Formula, Theory, Remark, Work of separation per unit area [J m-2]
hexagonal Re(0001) covered by tetragonal MnF2(101), ML-r2SCAN+rVV10, this method failed a lab check, 1.50
cubic Cu3TaS4(110) covered by cubic ZnSe(110), ML-r2SCAN+rVV10, this method failed a lab check, 0.67
"Immm LiC(112) on Cmce KO(010), fit 3", ML-r2SCAN+rVV10, this method failed a lab check, 0.45
I4/mmm WSi2(101) on F-43m BAs(110), ML-r2SCAN+rVV10, this method failed a lab check, 1.97
"P-3m1 Ta2C(0001) on P63/mmc Mg(10-10), fit 3", ML-r2SCAN+rVV10, this method failed a lab check, 2.96
rhombohedral MgAl2Se4(0001) covered by cubic KF(100), ML-r2SCAN+rVV10, this method failed a lab check, 0.20
rhombohedral GeTe(11-20) covered by cubic Au(100), ML-r2SCAN+rVV10, this method failed a lab check, 1.32
"cubic Si(100) covered by monoclinic AlWO4(20-1), fit 3", ML-r2SCAN+rVV10, this method failed a lab check, 1.55